Machine-learning estimates, not calculations

| compound | functional | work of separation [J m-2] |
|---|---|---|
| scheelite-type CaZnF4(112) with an orthorhombic YF3(101) overlayer | estimated r2SCAN+rVV10 | 0.93 |
| tetragonal CuInS2(110) with a rhombohedral NaInS2(10-14) overlayer | estimated r2SCAN+rVV10 | 0.6 |